# Predictions of a model fitted to DFT (not calculations)

We ran ML-r2SCAN+U on La3O4I (P4/mmm) and found that its modulus of elasticity in shear is 25.0 GPa.

When Li2CdSiSe4 (I-4) is calculated with ML-r2SCAN+rVV10 (remark: without LO-TO splitting), the highest optical phonon frequency at Γ is 439 cm-1.

We ran ML-r2SCAN+rVV10 on a film of indium(101) on ErAuSn(110) (remark: this method failed a lab check) and found that its interface separation energy is 1.64 J m⁻².

When the scandium–gallium anti-site defect pair in orthorhombic Sc6PdGa2 (Immm) (charge: 0) is calculated with ML-DFT-r2SCAN, the formation energy of a close antisite pair is 1.94 eV.

When the silver–titanium anti-site defect pair in tetragonal Ti2MnAg (P4/mmm) (charge: 0) is calculated with ML-DFT-r2SCAN, the formation energy of a close antisite pair is 0.88 eV.

We ran ML-DFT-r2SCAN on a (01-12)-oriented rhombohedral LiBa2Fe16 surface (R3m) and found that its γ_surf is 1.16 J m⁻².

We ran ML-DFT-r2SCAN on a (0001)-oriented rhombohedral MgB9N surface (R-3m) and found that its γ_surf is 2.81 J m⁻².

We ran ML-DFT-r2SCAN on hexagonal Tm3AsAl3Au2 (P-62m) and found that its modulus of elasticity in shear is 53 GPa.

We ran ML-DFT-r2SCAN on rhombohedral Sr5GaW3S10 (R-3m) and found that its estimated E_gap is 0.00 eV.

When monoclinic Al2ZrO5 (C2/m) is calculated with ML-DFT-r2SCAN, the E_form is -3.39 eV per atom.

We ran ML-r2SCAN+rVV10 on rhombohedral Mn3AsSe8 (R-3m) (remark: without LO-TO splitting) and found that its highest optical phonon frequency at Γ is 295 cm-1.

When tetragonal Au5Sb7 (I4mm) is calculated with ML-DFT-r2SCAN, the E_form is 0.03 eV per atom.